Machine-learning estimates, not calculations

Q: What does ML-estimated r2SCAN+rVV10 give for Fm-3m Fe3Al(110) on Fm-3m KH(100) (remark: this method failed a lab check: work of separation)?
A: The work of separation is 0.77 J/m².

Task: estimate the ML-estimated r2SCAN+rVV10 result for Ti<sub>3</sub>B<sub>4</sub> (001)/WSi<sub>2</sub> (001).
Answer: work of separation 3.76 J/m²

Q: What does ML-estimated r2SCAN+rVV10 give for tetragonal BaTiO<sub>3</sub> (110)/Rb<sub>2</sub>HgO<sub>2</sub> (001)?
A: The work of separation is 0.31 J/m².

Task: estimate the ML-estimated r2SCAN+rVV10 result for Fe<sub>3</sub>C (010)/Ge (110) (remark: this method failed a lab check: work of separation).
Answer: work of separation 3.03 J/m²

Task: estimate the ML-estimated r2SCAN+rVV10 result for Ag<sub>3</sub>PS<sub>4</sub> (100)/HgCdTe<sub>2</sub> (001) [zincblende (100)].
Answer: work of separation 0.54 J/m²

Task: estimate the ML-estimated r2SCAN+rVV10 result for a film of Be (0001) on CaTiO<sub>3</sub> (001) (remark: this method failed a lab check: a work of adhesion's change between two substrates).
Answer: work of separation 1.07 J/m²

Q: What does ML-estimated r2SCAN+rVV10 give for NiAl (110)/La<sub>10</sub>Si<sub>8</sub>O<sub>3</sub> (10-10)?
A: The work of separation is 2.12 J/m².

Q: What does ML-estimated r2SCAN+rVV10 give for a film of Pd (001) on YF<sub>3</sub> (010) (remark: this method failed a lab check: a work of adhesion's change between two substrates)?
A: The work of separation is 0.51 J/m².